Surrogate-model predictions

surrogate r2SCAN run on bcc Mo, N_Mo-V_Mo pair finished: long-range migration barrier = 1.49 eV
estimated HSE06 run on bixbyite Sc2O3, first-neighbour pair formed by Se on the O sublattice and the Na-on-Sc substitution (remark: shallow levels aren't counted) finished: +4/+2 level, VBM-referenced = 0.55 eV
estimated HSE06 run on Hf0.5Zr0.5O2 in hafnia's polar orthorhombic form, with Hf and Zr in alternate (001) planes, nearest-neighbor pair of substitutional Sb on the Hf sublattice and Cd on the Hf site (remark: shallow levels aren't counted) finished: (+2/+1) level measured from the valence band maximum = 0.35 eV
ML-predicted r2SCAN run on rhombohedral LaAlO3, +1 state of Sb in interstitial configuration finished: migration enthalpy = 1.07 eV
surrogate HSE06 run on wurtzite GaN, 1NN complex of the Li-on-Ga substitution with an extra Ga atom between lattice sites finished: pair binding energy at total charge +1 = 5.58 eV
ML-predicted r2SCAN run on Al2O3 (R-3c), As_O bound to a nearest-neighbour O vacancy in the +1 charge state, corundum finished: migration barrier = 2.89 eV
ML-predicted HSE06 run on zinc-blende InP (F-43m), Be interstitial adjacent to Mo on the In sublattice (remark: shallow levels aren't counted) finished: transition level for +3/+2 relative to the VBM = 0.29 eV
ML-estimated r2SCAN run on HfO2 (P21/c), interstitial Pd atoms in charge state 0, monoclinic finished: migration barrier = 2.34 eV
surrogate HSE06 run on 4H-SiC (P63mc), Pt_C-Sc_C pair finished: energy lowering upon pairing, Pt_C(0) + Sc_C(-1) → Pt_C–Sc_C(-1) = 0.85 eV
surrogate HSE06 run on bixbyite In2O3, N on O's site next to Nb on In's site finished: binding energy of the complex formed via N_O(-1) + Nb_In(+2) → N_O–Nb_In(+1) = 1.33 eV
estimated HSE06 run on cubic diamond (C), complex of Zn at a C site and a N atom at an interstitial site (remark: shallow levels aren't counted) finished: -1/-2 level relative to the VBM = 4.88 eV
estimated HSE06 run on zinc-blende GaSb, Cu_Ga-O_i complex (remark: shallow levels aren't counted) finished: ε(-1/-2) − E_V = 0.34 eV
ML-estimated HSE06 run on β-Si3N4, complex of a Sb atom occupying a Si site and a H interstitial finished: energy gain upon Sb_Si(-1) + H_i(-1) → Sb_Si–H_i(-2) = 0.31 eV
surrogate r2SCAN run on Ga2O3 (C2/m), migration of interstitial Pd, β-phase, charge +2 finished: migration energy = 0.89 eV
ML-predicted HSE06 run on diamond-cubic Ge (Fd-3m), substitutional P on the Ge site directly beside the Cl interstitial (remark: shallow levels aren't counted) finished: transition level above valence band (+1/0) = 0.38 eV
surrogate HSE06 run on litharge-type SnO, La on Sn's site next to N on O's site finished: binding energy of the neutral pair = 0.97 eV
ML-HSE06 run on wurtzite AlN, Br replacing a N atom paired with Sr in place of one Al atom finished: equilibrium binding energy at mid-gap = 1.48 eV
ML-predicted HSE06 run on cubic ZnS, Nb-on-Zn substitution next to Nb on the Zn sublattice finished: energy lowering upon pairing, Nb_Zn(0) + Nb_Zn(0) → Nb_Zn–Nb_Zn(0) = 0.64 eV
ML-predicted HSE06 run on quartz-type GeO2, Hf on the Ge sublattice and the C-on-Ge substitution side by side finished: fixed-charge binding energy for C_Ge(+1) + Hf_Ge(0) → C_Ge–Hf_Ge(+1) = 0.79 eV
ML-predicted HSE06 run on diamond cubic Si, extra O atom between lattice sites and an interstitial Co atom on neighbouring sites (remark: shallow levels aren't counted) finished: energy of the +1/0 transition above the valence band top = 1.11 eV
ML-estimated r2SCAN run on TiN, Al substituting N and migrating via a N vacancy, rock-salt finished: hopping barrier for long-range diffusion = 4.07 eV
ML-predicted HSE06 run on 2H-MoS2 (P63/mmc), complex of boron replacing a molybdenum atom and oxygen substituting for sulfur finished: binding energy (positive if they attract) (B_Mo(-3) + O_S(0) → B_Mo–O_S(-3)) = 0.11 eV
ML-predicted HSE06 run on zinc-blende GaAs, nearest-neighbor pair of Re on the Ga site and Be substituting for Ga finished: binding energy (positive if they attract) (Fermi level at the conduction band's bottom) = -0.09 eV
ML-predicted HSE06 run on α-quartz SiO2, interstitial Fe beside the O vacancy finished: binding energy (positive if they attract) (between neutral defects) = 0.63 eV